Surrogate-model predictions

Crystal  Functional  Remark  Result
Na (111)/SiC (111)B (F-43m) interface  ML-estimated r2SCAN+rVV10  this method failed a lab check: work of separation  work per unit area to separate the interface into two free surfaces 2.18 J/m²
Sb(0001) on GeO2(101) (rutile structure)  ML-estimated r2SCAN+rVV10  this method failed a lab check: a work of adhesion's change between two substrates  reversible work per unit area to separate the interface into two free surfaces 0.38 J/m²
ZrTe5 (010)/Ru (0001) interface  ML-estimated r2SCAN+rVV10  -  work per unit area to separate the interface into two free surfaces 1.47 J/m²
Cr5B3 (101)/Pd (100) interface  ML-estimated r2SCAN+rVV10  -  work per unit area to separate the interface into two free surfaces 4.95 J/m²
Cr3Si (100)/YNiBi (100) interface  ML-estimated r2SCAN+rVV10  this method failed a lab check: work of separation  work per unit area to separate the interface into two free surfaces 2.94 J/m²
MgPd (100)/Cu (111) interface  ML-estimated r2SCAN+rVV10  -  work per unit area to separate the interface into two free surfaces 3.09 J/m²
Cu2GeTe3 (010)/Pt (110) interface  ML-estimated r2SCAN+rVV10  -  work per unit area to separate the interface into two free surfaces 2.51 J/m²
Ni (001) in contact with Y2Si2O7 (111)  ML-estimated r2SCAN+rVV10  this method failed a lab check: a work of adhesion's change between two substrates  reversible work per unit area to separate the interface into two free surfaces 1.22 J/m²
Ta2B (001)/ZnP2 (001) interface  ML-estimated r2SCAN+rVV10  this method failed a lab check: work of separation  work per unit area to separate the interface into two free surfaces 2.33 J/m²
ZnF2 (100)/ZrSiO4 (110) interface  ML-estimated r2SCAN+rVV10  -  work per unit area to separate the interface into two free surfaces 1.98 J/m²
ScAs (100)/Si3Ge (110) [diamond structure (100)] interface  ML-estimated r2SCAN+rVV10  this method failed a lab check: work of separation  work per unit area to separate the interface into two free surfaces 1.62 J/m²
Na (111)/Sc2C (0001) interface  ML-estimated r2SCAN+rVV10  -  work per unit area to separate the interface into two free surfaces 1.08 J/m²
Al (111) in contact with Ti-terminated Ti2AlN (0001)  ML-estimated r2SCAN+rVV10  this method has passed no lab check, and failed one on pairs that react  reversible work per unit area to separate the interface into two free surfaces 3.99 J/m²
Fm-3m TaC(100) on P6/mmm HfB2(0001)  ML-estimated r2SCAN+rVV10  -  work per unit area to separate the interface into two free surfaces 4.23 J/m²
Sr (10-10)/ThN (100) interface  ML-estimated r2SCAN+rVV10  -  work per unit area to separate the interface into two free surfaces 0.97 J/m²
TbHg (110)/YZn (110) interface  ML-estimated r2SCAN+rVV10  -  work per unit area to separate the interface into two free surfaces 2.46 J/m²
Cu(001) on La2SiO5(−101) (X1 oxyorthosilicate structure)  ML-estimated r2SCAN+rVV10  this method failed a lab check: a work of adhesion's change between two substrates  reversible work per unit area to separate the interface into two free surfaces 1.01 J/m²
NbRh3 (110)/TmAu (110) interface  ML-estimated r2SCAN+rVV10  -  work per unit area to separate the interface into two free surfaces 3.81 J/m²
CaAg (001)/RbTmO2 (10-11) interface  ML-estimated r2SCAN+rVV10  this method failed a lab check: work of separation  work per unit area to separate the interface into two free surfaces 1.01 J/m²
CdO (100)/Ag2BaSnSe4 (001) interface  ML-estimated r2SCAN+rVV10  -  work per unit area to separate the interface into two free surfaces 0.46 J/m²
I-42m Cu2CdGeTe4(001) on R-3m RbSmO2(0001)  ML-estimated r2SCAN+rVV10  -  work per unit area to separate the interface into two free surfaces 0.41 J/m²
PbTi3O7 (100)/Cu2CdSnS4 (001) interface  ML-estimated r2SCAN+rVV10  -  work per unit area to separate the interface into two free surfaces 0.44 J/m²
Fd-3m ZrW2(110) on P-31m Ta2N(10-10)  ML-estimated r2SCAN+rVV10  -  work per unit area to separate the interface into two free surfaces 4.79 J/m²
Cd (0001) in contact with SrO (110)  ML-estimated r2SCAN+rVV10  this method failed a lab check: a work of adhesion's change between two substrates  reversible work per unit area to separate the interface into two free surfaces 1.07 J/m²